compound  space group  functional  formation energy from the elements [eV/atom]
C8H16CuN8Ni  P-1  ML-r2SCAN+rVV10  -0.03